Predictions of a model fitted to DFT for possibly hypothetical materials (not first-principles results)

Formula & Space group & Method & abs((N_↑ − N_↓)/(N_↑ + N_↓)) at E$_F$ [%] \\
\hline
Co$_2$Sb$_2$Se & P6$_3$/mmc & ML-r²SCAN & 1.1 \\
Pd-Cu compound Pd$_5$Cu$_4$ & I4/mmm & ML-r²SCAN & 23.4 \\
Fe-Al compound Fe$_7$Al$_3$ & C2/m & ML-r²SCAN & 35.4 \\
CeBAl4Ge2 & R-3m & ML-r²SCAN & 14.5 \\